ML estimates for known or invented materials (not first-principles results):

| crystal | method | remark | predicted Tauc band gap [eV] |
|---|---|---|---|
| glassy aluminum zirconium lanthanum oxide (Al0.7Zr0.21La0.09O1.605) | ML-r²SCAN with HSE06's shift | a learned potential made the glass; this method failed a lab check | 5.70 |
| amorphous Sr59Al34La7 oxide | ML-r²SCAN with HSE06's shift | a learned potential made the glass; this method failed a lab check | 4.71 |